README: all listed values are machine-learned estimates of what the stated method would give and should not be cited as calculations or measurements. Some random noise has been added.

Result for the Ru interstitial at the junction of Gd and SiGe(110) (remark: an idealized interface), surrogate r²SCAN level, segregation energy: about -5.02 eV.
With surrogate r²SCAN, the dopant segregation energy for one Cl atom in an interstitial position at the interface between RhSi and SiGe(100) (remark: an idealized interface) is -2.6 eV.
Question: For a substitutional N atom at the interface of SiGe(110) with an overlayer of NiGa (remark: an idealized interface), what is the segregation energy in surrogate r²SCAN? Answer: -1.7 eV.
At the surrogate r²SCAN level, the segregation energy per dopant atom for Te occupying one Si site where RhGa meets SiGe(110) (remark: an idealized interface) is -1.6 eV.
Estimated segregation energy (minimum dopant energy over interface sites minus its energy within the semiconductor) for a single Pd interstitial at the interface between NbN (rock salt) and Si(100) (remark: an idealized interface) (surrogate r²SCAN): about -1.13 eV.
With the surrogate r²SCAN functional, the bulk-to-interface transfer energy (dopant energy at the best interface site minus that in the semiconductor) for the TaNi2Ga (relaxed from COD 1522471)/Si(110) heterointerface hosting interstitial Fe (remark: an idealized interface) works out to -1.77 eV.
The table lists the surrogate r²SCAN segregation energy (best interface site versus semiconductor bulk, negative values favour pile-up) for one Cl atom in an interstitial position at the interface of SiGe(100) with an overlayer of a-Ti0.8Si0.2O2 (remark: an idealized interface; a learned potential made the glass) as about -2.2 eV.
The surrogate r²SCAN result for the segregation energy (dopant energy at the best interface site minus that inside the semiconductor) of Ru at an interstitial site in the interfacial region of PdSn4/Si(110) (remark: an idealized interface) is -1.6 eV.
In the surrogate r²SCAN description of ScRh3 on Si(100) with an interstitial Co atom at the interface (remark: an idealized interface), the segregation energy per atom (most stable interface position minus a position inside the semiconductor) is -2.5 eV.
